junction between GaAs$_{1-x}$Sb$_{x}$ (x = 0.875) and In$_{x}$Ga$_{1-x}$Sb (x = 0.125), coherently strained to (001)-oriented InAs by ML-HSE06+SOC (remark: this method failed a lab check) -> conduction-band offset (In$_{0.125}$Ga$_{0.875}$Sb minus GaAs$_{0.125}$Sb$_{0.875}$) 0.08 eV
trigonal Cr$_{3}$Ga$_{4}$PtSc$_{8}$Zn$_{6}$ (P$\bar{3}$m1, trigonal) by ML-DFT (r2SCAN) -> predicted bandgap 0.00 eV
a-Zr$_{0.79}$Si$_{0.21}$O$_{0.48}$N$_{1.01}$ by ML-DFT (r2SCAN) (remark: a learned potential made the glass) -> static relative permittivity 25.7
junction between Cd$_{x}$Zn$_{1-x}$O (x = 0.125) and Al$_{x}$Ga$_{1-x}$N (x = 0.1875), coherently strained to (0001)-oriented AlN by ML-HSE06+SOC (remark: this method failed a lab check) -> valence-band offset (Cd$_{0.125}$Zn$_{0.875}$O minus Al$_{0.1875}$Ga$_{0.8125}$N) 0.36 eV
(101) orthorhombic BHf$_{3}$N surface (Pnma, orthorhombic) by ML-DFT (r2SCAN) -> vacuum work function 3.67 eV
SnSe$_{2}$(0001) with a Ca$_{3}$AsN(100) overlayer by ML-r2SCAN+rVV10 with HSE06 band edges -> valence-band offset (Ca$_{3}$AsN minus SnSe$_{2}$) 0.92 eV
a-B$_{74}$H$_{26}$ (1.820 g/cc) by ML-r2SCAN+rVV10 (remark: a learned potential made the glass) -> tensile modulus 170 GPa
Fe2HfSe4 (R-3m) by ML-r2SCAN, quasi-harmonic to first order -> mean linear thermal expansion coefficient at 300 K from r2SCAN 15.6 10⁻⁶/K